Estimates, from a fitted model

ML-estimated band gap [eV]
Mg0.1Ga1.9N3 (C2/m) is 3.08
Li0.0384Cu1.8816Zn0.98Ge0.18Si0.85Se4 is 1.95
Fe2S3 (R3m) is 0.79
BeAs4 is 0.79
Dy3Ga0.4In0.6S6 is 2.55
Sr0.94Ca0.06B2O4 is 6.93
GaAl0.9In0.1Se3 is 2.63
Zn2SiSe4 is 2.96
Bi0.9Na0.1FeO3 is 2.14
CsHoGeS4 is 3.19
CsB3P2Se10 (I4_1/a) is 2.51
Ga0.94Mn0.06N is 2.93
Tl4PbI5.95Br0.05 is 2.40
K7Cu2F11 is 3.80
Ba2ScGaTe5 is 0.98
Co2Ti0.23Ge0.77O4 is 2.79
Ca2NiRuO6 is 0.41
VAu2I6 is 1.22
Na3HO (Pnma) is 3.86
Ba2ScAlS5 is 3.16
KCdSbSe3 is 1.74
Al4Bi3S10 is 1.72
RbPbCl3 (Pm-3m) is 3.22
Li2CdGeS3.99O0.01 is 3.17
Na0.3SrLi3.7B2O6 is 6.36
Sb2Se2.7S0.3 (Pnma) is 1.17
Ag2Al0.12Ga1.88GeS6 is 2.76
Sr3Ti2O5H4 is 1.62
ZnCdGeS4 is 3.06
AgF4La is 5.28
Mg3Si3Ag6GeSe14 is 2.26
Sb2AuClS4 is 1.65